| Crystal | Space group | Case | Functional | Result |
|---|---|---|---|---|
| Dy₃Sc₂Sn₃ | P-62m | (11-21) face | ML-RPBE | ΔE_H (RPBE) -1.02 eV |
| Ag₂SSe | Cm | (021) face | ML-DFT (r2SCAN) | E_ads(O) from r2SCAN 1.88 eV |